| crystal | symmetry | case | method | remark | result |
|---|---|---|---|---|---|
| CaMnRhGe2 | I-4m2 | - | ML-r²SCAN | - | formation enthalpy -0.67 eV/atom |
| monoclinic Ag2CdSSe3Sn | Cm | O on the Se site, optimal growth conditions for forming the defect | ML-r2SCAN+rVV10 with HSE06 band edges | further charges may be stable | ΔH_f (E_F = E_VBM + E_g/2) 1.11 eV |
| YInRh | Imma | - | ML-r²SCAN | - | modulus of rigidity 44.2 GPa |
| orthorhombic GeP3Rb5 | Pnma | - | ML-r2SCAN+rVV10 | - | modulus of rigidity 10.2 GPa |
| crystalline HfC on amorphous HfSiO4 | - | - | ML-r²SCAN | a learned potential made the glass | rigid work of separation 1.23 J m-2 |
| bcc Cr | - | isolated Se solute atom | ML-r²SCAN | - | heat of solution ΔH_sol from the pure element 1.61 eV |
| monoclinic Al2Ca2FeO13Ti3 | P2_1/m | - | ML-r2SCAN+U | - | hole effective mass 10.5 m_e |
| cubic Li4MgN12 | Im-3m | - | ML-r²SCAN | - | K_0 44.2 GPa |
| hexagonal Ba3MgO9TiW | P6_3mc | (10-10) surface plane | ML-r²SCAN | - | E_surf 0.98 J m-2 |
| rhombohedral O3PbPd | R-3 | (0001) surface plane | ML-r²SCAN | - | ionization energy 4.57 eV |
| CsIrGa6 | P4/mmm | (111) surface | ML-PBEsol | - | E_surf 0.67 J m-2 |
| Ti2AlGaSb2O12 | P-31m | - | ML-HSE06 | - | estimated band gap E_g 3.84 eV |
| Bi2Ge3O9 | P63/m | C on Bi's site | ML-r2SCAN with HSE06 band edges | further charges may be stable | (0/1−) acceptor level above the valence band 2.33 eV |
| 1L-BiOBr contacted by PdBi2 | - | - | ML-r2SCAN+rVV10 with HSE06 band edges | this method failed a lab check | barrier height Φ_Bn -0.44 eV |
| monolayer HfSe2 on Ta(111) | - | - | ML-r2SCAN+rVV10 | - | unrelaxed W_sep 1.89 J m-2 |
| Rh(001) in contact with LiAlO2(100) | - | - | ML-r2SCAN+rVV10 with HSE06 band edges | - | barrier height Φ_Bn 2.69 eV |